Task: estimate the ML-DFT-PBEsol result for W2AuAl5 [P-4m2, No. 115].
Answer: shear modulus 102 GPa

Q: What does ML-DFT-r2SCAN give for the (010) surface of Cu2ZnSiTe3S [Cm]?
A: The specific surface energy is 0.48 J m-2.

Task: estimate the ML-r2SCAN+rVV10 result for trigonal HfSe2(0001) on top of orthorhombic PdGe(011) (remark: this method failed a lab check).
Answer: work of separation 0.51 J m-2

Q: What does ML-DFT-r2SCAN give for NaSc7HfSi9 [Cmcm, No. 63]?
A: The plasma energy is 2.54 eV.

Q: What does an ML model of a dielectric-dependent hybrid + SOC give for the Ba0.5Sr0.5Zr0.5Hf0.5O3/LaScO3 interface, pseudomorphic on BiScO3(001) (remark: this method failed a lab check)?
A: The conduction-band offset (LaScO3 minus Ba0.5Sr0.5Zr0.5Hf0.5O3) is 0.87 eV.

Task: estimate the ML-DFT-r2SCAN result for SrIn4O7 [C2/c, No. 15].
Answer: εs 10.0

Q: What does ML-r2SCANh give for Mn2HgGeTe2S2 [P1, No. 1] (remark: without LO-TO splitting)?
A: The highest-frequency Γ mode without LO–TO splitting is 328 cm-1.

Task: estimate the ML-HSE06 + SOC result for the Zn0.9375Cd0.0625O/Zn0.6875Mg0.3125O interface, pseudomorphic on GaN(10−10) (remark: this method failed a lab check).
Answer: conduction-band offset (Mg0.3125Zn0.6875O minus Cd0.0625Zn0.9375O) 0.55 eV

Task: estimate the ML-r2SCAN+rVV10 result for Al3Sc(111) on top of CaCO3(10−14) (calcite structure) (remark: this method failed a lab check).
Answer: work of separation 0.60 J m-2

Task: estimate the ML-r2SCAN and r2SCAN+rVV10 result for Cd(OH)F [P-3m1].
Answer: εs 6.7

Q: What does ML-DFT-r2SCAN give for Al2ZrO5 [P21/c, No. 14]?
A: The heat of formation is -3.41 eV atom⁻¹.

Task: estimate the ML-r2SCAN+rVV10 result for the NbN(100)/single-layer SnS2 contact.
Answer: ideal work of separation (unrelaxed) 2.91 J m-2

Q: What does ML-HSE06 + SOC give for the In0.5625Al0.1875Ga0.25As0.625P0.375/In0.1875Al0.8125As0.8125Sb0.1875 interface, pseudomorphic on GaSb(001) (remark: this method failed a lab check)?
A: The valence-band offset (In0.5625Al0.1875Ga0.25As0.625P0.375 minus In0.1875Al0.8125As0.8125Sb0.1875) is 0.01 eV.

Task: estimate the ML-DFT-r2SCAN result for the Al(La) alloy at 900 K.
Answer: ΔG_seg (bulk → GB) -1.78 eV

Q: What does ML-r2SCAN+U give for Rb2MnU3O11 [R-3c, No. 167]?
A: The heat of formation is -2.99 eV atom⁻¹.

Q: What does ML-DFT-r2SCAN give for the a-SiO2/a-HfO2 interface with Zr–Ce oxide interlayer (cation ratio 75:25) (remark: a learned potential made the glass; this method failed a lab check; the HfO2 is largely crystalline)?
A: The Vth shift is -0.294 V.